Machine-learning estimates for possibly hypothetical materials (not simulated directly)

Crystal; Symmetry; Functional; Direction-averaged phonon thermal conductivity of the isotopically pure crystal at 300 K from the Boltzmann transport equation with r2SCAN [W/(m K)]
Mg3CoO4; P-3m1; ML-DFT-r2SCAN; 20
Cs4ThO4; C2/m; ML-DFT-r2SCAN; 1.1